Estimated by a model fitted to DFT

Within ML-HSE06, the nickel-sulfur pair (Ni_i–S_O) in cubic Sc2O3 is found to have a binding energy of the complex (S_O^+4 + Ni_i^+2 ⇌ (S_O–Ni_i)^+6, positive means attraction) of -1.58 eV.

The fluorine-nitrogen pair (F_i–N_O) in HfO2 (Pca2_1, #29) was studied in estimated HSE06, where its binding energy of the complex (N_O^-1 + F_i^-1 ⇌ (N_O–F_i)^-2, positive means attraction) equals -0.03 eV.

The silicon-aluminum pair (Si_Ge–Al_Ge) in quartz-type GeO2 was studied in estimated HSE06, where its binding energy of the complex (EF at midgap, positive means attraction) equals -0.02 eV.

Within ML-estimated HSE06, F on O's site next to Ni on Al's site in α-Al2O3 (R-3c) is found to have a binding energy of the complex (F_O^+1 + Ni_Al^-1 ⇌ (F_O–Ni_Al)^0, positive means attraction) of 0.94 eV.

Within surrogate HSE06, interstitial vanadium next to substitutional carbon in diamond cubic Si is found to have a binding energy of the complex (neutral defects, positive means attraction) of 0.26 eV.

Within ML-predicted HSE06, Be on In's site next to Lu on In's site in bixbyite In2O3 (Ia-3) is found to have a binding energy of the complex (Be_In^0 + Lu_In^0 ⇌ (Be_In–Lu_In)^0, positive means attraction) of 0.24 eV.

The zinc-cadmium pair (Zn_Al–Cd_Al) in 2H-AlN was studied in ML-predicted HSE06, where its binding energy of the complex (Cd_Al^0 + Zn_Al^-1 ⇌ (Cd_Al–Zn_Al)^-1, positive means attraction) equals 0.27 eV.

Interstitial vanadium next to indium-site hafnium in ZnGaInO4 (P2/m, #10) (chemically ordered alloy) was studied in surrogate HSE06, where its binding energy of the complex (neutral defects, positive means attraction) equals 0.2 eV.

Sn on Ga's site next to interstitial Li in beta-Ga2O3 (C2/m) was studied in estimated HSE06, where its binding energy of the complex (Sn_Ga^+1 + Li_i^+1 + 2 e⁻ ⇌ (Sn_Ga–Li_i)^0, positive means attraction) equals -0.27 eV.

Within ML-estimated HSE06, the zinc-magnesium pair (Zn_Si–Mg_Si) in α-quartz SiO2 is found to have a binding energy of the complex (Mg_Si^0 + Zn_Si^0 ⇌ (Mg_Si–Zn_Si)^0, positive means attraction) of 2.96 eV.

Within ML-HSE06, Na on Ga's site next to interstitial Li in wurtzite GaN (P63mc) is found to have a binding energy of the complex (Na_Ga^-2 + Li_i^+1 ⇌ (Na_Ga–Li_i)^-1, positive means attraction) of 1.39 eV.

The calcium-carbon pair (Ca_La–C_O) in A-La2O3 was studied in ML-estimated HSE06, where its binding energy of the complex (C_O^0 + Ca_La^-1 ⇌ (C_O–Ca_La)^-1, positive means attraction) equals 0.24 eV.

Within ML-estimated HSE06, the beryllium-aluminum pair (Be_Si–Al_Zr) in ZrSiO4 (I4_1/amd, #141) is found to have a binding energy of the complex (Al_Zr^+1 + Be_Si^+1 ⇌ (Al_Zr–Be_Si)^+2, positive means attraction) of 1.03 eV.

The chlorine-chlorine pair (Cl_i–Cl_i) in C (Fd-3m, #227) was studied in ML-HSE06, where its binding energy of the complex (Cl_i^0 + Cl_i^+1 ⇌ (Cl_i–Cl_i)^+1, positive means attraction) equals 1.85 eV.

Within estimated HSE06, the fluorine-vacancy pair (F_i–V_Ga) in zinc-blende GaAs is found to have a binding energy of the complex (neutral defects, positive means attraction) of 1.59 eV.

In on Si's site next to interstitial K in β-Si3N4 (P63/m) was studied in ML-HSE06, where its binding energy of the complex (neutral defects, positive means attraction) equals 5.78 eV.